Properties predicted by machine learning for known or invented materials.

Compound	Space group	Functional	Bulk modulus B [GPa]
MoInSn intermetallic	Fddd, No. 70	ML-DFT-r2SCAN	117
TiMo6Y	Pm-3	ML-DFT-r2SCAN	194
lithium barium selenide (Li2BaSe2)	I4/mmm, No. 139	ML-r2SCAN+D4	38.8
lithium nickel ruthenium nitride (Li10NiRuN4)	Imm2, No. 44	ML-DFT-r2SCAN	61
ordered Al0.125In0.875As0.5625P0.4375	P42/mcm, No. 132	ML-DFT-r2SCAN	62
Zn3InGa6Ni4Pt10	R-3m	ML-DFT-r2SCAN	186
Cu2PNF14	Pmmn, No. 59	ML-DFT-r2SCAN	20.0
Nb3Zn4Fe2Cu3H2W	P1, No. 1	ML-DFT-r2SCAN	163
Cs7InSb8S16	P1, No. 1	ML-r2SCAN+rVV10	15.6
strontium iron silver germanide (Sr2Fe4AgGe3)	P-4m2, No. 115	ML-DFT-r2SCAN	74
potassium platinum fluoride (K3PtF7)	P4/mbm, No. 127	ML-DFT-r2SCAN	32.0
Y6ZnGe2Sb4	R-3m	ML-r2SCAN+rVV10	67
Ga6BC2	Immm, No. 71	ML-DFT-r2SCAN	98
La2Ga9Co2Rh4Au	Pm, No. 6	ML-DFT-r2SCAN	119
MgAg2CuAl	P3m1	ML-DFT-r2SCAN	92
Na2V(SeO4)2·2H2O	P-1, No. 2	ML-DFT-r2SCAN	43.8
calcium indium silicide (Ca5InSi2)	I4/mcm, No. 140	ML-DFT-PBEsol	38.1
CaY12BW12O51	Pnnm, No. 58	ML-r2SCAN+U	156
Rb2K3AtO6	C2/m	ML-DFT-r2SCAN	43.3
VMo2S4	P-1	ML-DFT-r2SCAN	83
LaZn2Ge2	Fm-3c	ML-DFT-PBEsol	77
V2W2Os intermetallic	I4/mmm, No. 139	ML-DFT-PBEsol	300
ordered Mg0.5Cd0.5Sb2	C2221, No. 20	ML-r2SCAN+rVV10	35.8
Ba2CoSbO6	C2/m, No. 12	ML-r2SCAN+U+rVV10	118